Estimates from a network trained on simulations (not simulated directly).

compound, symmetry, theory, remark, result
orthorhombic Ru2Si (001)/face-centered cubic Al (111), -, ML-r²SCAN+rVV10, this method failed a lab check, work of separation (WoS) 3.70 J m-2
orthorhombic HfBaSiO5, "Pbca, orthorhombic", ML-r²SCAN+rVV10, -, estimated VBM–CBM gap 5.28 eV